Machine-learning estimates (not calculations).

Crystal & Method & Remark & Work of separation [J/m²] \\
\hline
film of orthorhombic CsO(011) on cubic BaSnO3(110), coincidence cell 4 & ML-r2SCAN+rVV10 & this method failed a lab check & 0.5 \\